Sc2W4Au5 in Cmmm
functional: ML-r²SCAN
K0: 176 GPa

non-crystalline niobium hafnium tantalum oxide (Nb0.57Hf0.22Ta0.21O2.39)
functional: ML-r2SCAN+rVV10
remark: a learned potential made the glass
ΔE_form: -3.0 eV atom⁻¹

HgIn2Te4 in I-4, temperature: 300
functional: ML-r²SCAN
direction-averaged phonon thermal conductivity of the isotopically pure crystal at 300 K from the Boltzmann transport equation with r2SCAN: 1.5 W/m-K

In0.9375Ga0.0625As–GaAs0.625Sb0.375 heterointerface (substrate: AlAs0.5Sb0.5(001))
functional: ML-HSE06 with spin–orbit coupling
remark: this method failed a lab check
valence band lineup (In0.9375Ga0.0625As measured from GaAs0.625Sb0.375): -0.3 eV

Co3Nb electrode on a-HfO2
functional: ML-r²SCAN
remark: a learned potential made the glass
work of separation W_sep without relaxation: 2.6 J m⁻²

Cs3Ca2NpS6 in C2/m, neutral Ca vacancy, Ca-rich
functional: ML-r2SCAN+rVV10
E_f: 6.9 eV

B2MnSi in Pmc21, (010) face
functional: ML-r²SCAN
surface formation energy: 1.9 J m⁻²

Au (gold) in C2/m, dilute-limit Al incorporation
functional: ML-r2SCAN+rVV10
heat of solution with respect to the pure elemental solute: -0.8 eV

a-Al0.7Ta0.3Te1.8/Si insulator-semiconductor interface
functional: ML-r2SCAN with hybrid band edges
remark: a learned potential made the glass; this method failed a lab check
ΔEc (Al0.7Ta0.3Te1.8 minus Si): 1.1 eV

a-Zn0.9Ti0.1O1.1/GaN insulator-semiconductor interface
functional: ML-r2SCAN with hybrid band edges
remark: a learned potential made the glass; this method failed a lab check
ΔEc (Zn0.9Ti0.1O1.1 minus GaN): -0.4 eV

Bi (bismuth) in R-3m, dilute-limit Y incorporation
functional: ML-r2SCAN+rVV10
heat of solution with respect to the pure elemental solute: -0.8 eV

BiGa2InO6 in C2/c
functional: ML-r²SCAN
direction-averaged phonon thermal conductivity of the isotopically pure crystal at 300 K from the Boltzmann transport equation with r2SCAN: 4 W/m-K

Pr2W2O9 in P-1, interstitial H
functional: ML-DD-RSH-CAM
remark: further charges may be stable; 4f levels left out
(+/0) CTL above the VBM: 4.4 eV

In0.375Ga0.625Sb–InP heterointerface (substrate: GaAs(001))
functional: ML-HSE06 with spin–orbit coupling
remark: this method failed a lab check
conduction band lineup (InP measured from In0.375Ga0.625Sb): 0.0 eV

single-layer PbI2/ZrC(100)
functional: ML-r2SCAN+rVV10
ideal work of separation (unrelaxed): 0.3 J m⁻²

non-crystalline Si-doped HfO2 (10 cation % Si)
functional: ML-r2SCAN with HSE06's shift
remark: a learned potential made the glass; this method failed a lab check
estimated Tauc gap energy ET: 5.6 eV

Al2In5Ga4Ni10 in P42/mmc
functional: ML-r²SCAN
estimated VBM–CBM gap: 0.0 eV

Ge2I6Mn in P-31m
functional: ML-r2SCAN+U+rVV10
electron effective mass: 0.5 m_0

YB3C3 in Cmme
functional: ML-r²SCAN
ΔEf: -0.4 eV atom⁻¹

C9H15N5O3 in P-1
functional: ML-r2SCAN+rVV10
ΔEf: -0.3 eV atom⁻¹

double-layer ReSeS
functional: ML-r2SCAN+rVV10
remark: this method failed a lab check
work of separation: 0.33 J m⁻²

Ba4Be4Ge19 in R3c, temperature: 300
functional: ML-r²SCAN
direction-averaged phonon thermal conductivity of the isotopically pure crystal at 300 K from the Boltzmann transport equation with r2SCAN: 1.9 W/m-K

CeCl6PbRb in P-31c
functional: ML-r2SCAN+U
estimated VBM–CBM gap: 2.2 eV

HfRh3/diamond(110) contact
functional: ML-r²SCAN
areal energy density of the interface: 4.0 J m⁻²

IrMg5 in I4/mcm
functional: ML-r²SCAN
unscreened plasma frequency: 4.4 eV

amorphous SiO2/HfO2 with an oxide layer of 75% Sc and 25% Hg
functional: ML-r²SCAN
remark: a learned potential made the glass; this method failed a lab check; the HfO2 is largely crystalline
gate threshold voltage shift: -0.49 V

amorphous W74Si16Ba10 oxynitride with 50% N
functional: ML-r2SCAN+rVV10
remark: a learned potential made the glass
gravimetric density: 7.3 g/cc

N4Si2Ti in P4122, (201) face
functional: ML-r²SCAN
ionization energy: 5.6 eV

non-crystalline IGO (Ga:In = 55:45)
functional: ML-r2SCAN+rVV10
remark: a learned potential made the glass
gravimetric density: 6.1 g/cc

Ba4Ge20Ni3 in Pm-3n
functional: ML-r2SCAN, quasi-harmonic to first order
mean linear thermal expansion coefficient at 300 K from r2SCAN: 16 10⁻⁶/K

Gd3N12P3W2 in Ia-3d
functional: ML-HSE
estimated VBM–CBM gap: 1.3 eV

As4Ni2O14Si in C2/c
functional: ML-HSE
estimated VBM–CBM gap: 4.6 eV